ML estimates for materials that may not exist (not calculations).

crystal  space group  method  average linear CTE at 300 K (r2SCAN) [ppm/K]
titanium(II) telluride (TiTe)  P-6m2  ML-r²SCAN, quasi-harmonic to first order  10.9